This document contains no calculations or measurements, only machine-learned estimates of what each named method would give. Some random noise has been added.

Evaluating the pairing energy (positive means attraction) for neutral defects for Sc replacing Si paired with C replacing Si in zinc-blende Si0.5Ge0.5 (#216, ordered mixed crystal) with ML-predicted HSE06 gives about 0.28 eV.
If ML-predicted HSE06 is used for the vacancy-dopant cluster S2ZnV in diamond cubic Si (Fd-3m), the resulting total binding energy (fully separated minus clustered, neutral charge states throughout) is 7.0 eV.
Going by ML-predicted HSE06, the pair binding energy (positive if bound) for neutral defects for the Feᵢ–Naᵢ center in zinc blende Si₀.₅Ge₀.₅ (F4̄3m, compositionally ordered alloy) should be 1.05 eV.
Method: ML-predicted HSE06; property: binding energy of the complex (neutral pair from neutral constituents, energy released on pairing); structure: Cd on Si's site next to interstitial Na in zinc-blende SiGe (F-43m, an ordered alloy); value: 1.4 eV.
In the case of the defect in Ge made by adding the Ti_i defect to the vacancy-dopant cluster Si4V, the attachment energy (one extra neutral interstitial joining a neutral cluster, positive if bound) from ML-predicted HSE06 is 3.6 eV.
ML-predicted HSE06 binding energy for neutral defects (energy released on pairing) for an interstitial palladium atom adjacent to a substitutional palladium atom in germanium: 1.8 eV.
Note on an extra Ru atom between lattice sites trapped by the dopant-decorated vacancy In4V in elemental silicon (Si) (remark: all defects neutral): binding energy of the added interstitial with ML-predicted HSE06 is 1.8 eV.
ML-predicted HSE06 predicts the binding energy of the complex (neutral pair from neutral constituents, energy cost of separating the pair) for Zr on Ge's site next to interstitial Nb in zinc-blende SiGe (F-43m, an ordered alloy) to be 1.2 eV.
If you need the binding energy (positive if they attract) (between neutral defects) for Ba on Ge's site next to Nb on Si's site in zinc-blende SiGe (F-43m, an ordered alloy), ML-predicted HSE06 gives 3.13 eV.
For a system consisting of the vacancy-dopant cluster S4V in diamond cubic Si (Fd-3m) with one Pt atom in an interstitial position attached, the ML-predicted HSE06 sequential binding energy (energy with which the preformed neutral cluster holds one further neutral interstitial) is 0.9 eV.
With exchange and correlation described by ML-predicted HSE06, the pairing energy (neutral pair from neutral constituents, isolated defects minus complex) for a nearest-neighbor Ru_i–F_i pair in diamond cubic silicon (Fd-3m) is 0.8 eV.
The ML-predicted HSE06 number for the Eb for neutral pair from neutral constituents (positive means attraction) of Si_Ge-S_Ge in Ge is about 0.41 eV.
Density functional theory with ML-predicted HSE06 puts the binding energy of the complex (energy cost of separating the pair) for neutral defects for Se on Si's site next to interstitial Co in diamond cubic Si (Fd-3m) at 0.9 eV.
Based on ML-predicted HSE06, the pair binding energy for neutral pair from neutral constituents (isolated defects minus complex) for the Pt<sub>Si</sub>-S<sub>Si</sub> associate in Si-I is estimated at 2.0 eV.
The ML-predicted HSE06 number for the binding energy (positive if they attract) (between neutral defects) of the (Pt_i + Al_i) complex in Ge is 1.4 eV.
